Compound  Functional  Electron barrier height [eV]
CaCO3(10−14)/Mo(110) interface  ML-r²SCAN+rVV10 with HSE06 band edges  3.02
Bi2O3(010)/K(110) interface  ML-r²SCAN+rVV10 with HSE06 band edges  0.39
Pb-terminated PbTiO3(100)/W(110) interface  ML-r²SCAN+rVV10 with HSE06 band edges  0.67
YAlO3(100)/Ru(0001) interface  ML-r²SCAN+rVV10 with HSE06 band edges  3.41
baddeleyite-structured HfO2(111)/Re(0001) interface  ML-r²SCAN+rVV10 with HSE06 band edges  1.85
YVO4(110)/CuAu(101) interface  ML-r²SCAN+rVV10 with HSE06 band edges  0.45
YAlO3(001)/Zn(0001) interface  ML-r²SCAN+rVV10 with HSE06 band edges  3.28
Mo(110) on BeAl2O4(100) (olivine structure)  ML-r²SCAN+rVV10 with HSE06 band edges  4.62